{"formula": "Sc2MgGa3", "sg": "Fmmm", "xc": "ML-DFT-r2SCAN", "predicted band gap Eg [eV]": 0.0}
{"formula": "cubic Fe4N(110) grown on TiO2(100) (P42/mnm)", "xc": "ML-r2SCAN+rVV10", "remark": "this method failed a lab check", "interface separation energy [J/m^2]": 1.8}
{"formula": "BaNa9Ti5TlO17", "sg": "C2/m", "xc": "ML-DFT-HSE06", "predicted band gap Eg [eV]": 4.1}
{"formula": "Ca2SnO4", "sg": "Cmmm", "xc": "ML-r2SCAN+rVV10", "electron effective mass [mₑ]": 0.4}
{"formula": "orthorhombic Sc2Ag3Sn3 intermetallic", "sg": "Pmmm", "xc": "ML-DFT-r2SCAN", "shear modulus [GPa]": 33}
{"formula": "junction between InAlP (In fraction 0.0625) and AlGaAs (Al fraction 0.375) (substrate: GaAs(001))", "xc": "ML-HSE06 + SOC", "remark": "this method failed a lab check", "conduction band offset Ec(second layer) − Ec(first layer) [eV]": 0.6}
{"formula": "β-Al1.5Ga0.5O3/β-Al0.5In0.25Ga1.25O3 on β-Al0.25Ga1.75O3(001)", "xc": "an ML model of a dielectric-dependent hybrid + SOC", "remark": "this method failed a lab check", "conduction band offset Ec(second layer) − Ec(first layer) [eV]": -1.1}
{"formula": "AlGaN2(0001) with a MnAs overlayer", "xc": "ML-DFT-r2SCAN", "interfacial energy [J/m^2]": 2.3}
{"formula": "orthorhombic AgRuV2O8", "sg": "Pmmn", "case": "(012) slab, from the bulk band edges", "xc": "ML-DFT-r2SCAN", "IP [eV]": 7.2}
{"formula": "SiGe2Ir3O12", "sg": "P21/c", "xc": "ML-DFT-r2SCAN", "shear modulus [GPa]": 134}
{"formula": "trigonal Sr4Ra3BaAsP3F4", "sg": "P-3m1", "case": "(0001) slab, from the bulk band edges", "xc": "ML-DFT-HSE06", "IP [eV]": 2.5}
{"formula": "cubic CdO(100) deposited on cubic ZnTe(111)B", "xc": "ML-r2SCAN+rVV10 with HSE06 band edges", "valence band offset Ev(film) − Ev(substrate) [eV]": -1.3}
{"formula": "hexagonal Ba5MnAl6P2 (barium manganese aluminum phosphide)", "sg": "P63/mmc", "case": "neutral Ba vacancy, at the Ba-rich extreme", "xc": "ML-DFT-r2SCAN", "ΔEf [eV]": 1.8}
{"formula": "triclinic Sn3Cu3U2Nd9K2S27", "sg": "P1", "xc": "ML-DFT-HSE06", "ion-clamped dielectric constant": 6.3}
{"formula": "hexagonal HfVGa intermetallic", "sg": "P-62m", "xc": "ML-DFT-r2SCAN", "bulk modulus B0 [GPa]": 127}
{"formula": "SiGe(100) with a LaPt5 overlayer", "xc": "ML-DFT-r2SCAN", "interfacial energy [J/m^2]": -0.6}
{"formula": "amorphous (TiO2)0.4(SiO2)0.35(ZrO2)0.25", "xc": "ML-r2SCAN with HSE06's shift", "remark": "a learned potential made the glass; this method failed a lab check", "predicted optical gap E_opt from Tauc extrapolation [eV]": 4.4}
{"formula": "Im-3m Nb(110) on P-4m2 CdMgTe2(100) [zincblende (110)]", "xc": "ML-r2SCAN+rVV10 with HSE06 band edges", "remark": "this method failed a lab check", "Ec − EF at the interface [eV]": 0.3}
{"formula": "CoAl(110) coating on Li3PO4(010) (lithiophosphate type)", "xc": "ML-r2SCAN+rVV10 with HSE06 band edges", "Ec − EF at the interface [eV]": 4.2}
{"formula": "Cu3Co/a-ZrO2, with 2 interfacial O atoms per nm²", "xc": "ML-DFT-r2SCAN", "remark": "a learned potential made the glass; this method failed a lab check", "eWF [eV]": 4.5}
{"formula": "Cu3Au(111) coating on V-terminated V3Si(111) (A15 type)", "xc": "ML-r2SCAN+rVV10", "remark": "this method failed a lab check", "work of interfacial separation per unit area [J/m^2]": 3.4}
{"formula": "amorphous As84Ti16 oxynitride with 14% N", "xc": "ML-DFT-HSE06", "remark": "a learned potential made the glass", "predicted band gap Eg including band-tail states [eV]": 3.3}
{"formula": "tetragonal ZnB4C5", "sg": "P422", "case": "(101) slab", "xc": "ML-DFT-r2SCAN", "IP [eV]": 4.9}
{"formula": "tetragonal BiOCl(001) deposited on orthorhombic Bi2MoO6(100)", "xc": "ML-r2SCAN+rVV10 with HSE06 band edges", "valence band offset Ev(film) − Ev(substrate) [eV]": -0.6}